Crystal	Symmetry	Case	Functional	Surface energy per unit area [J m-2]
La3SiO4	I4/mcm	(001) surface	ML-r²SCAN	0.78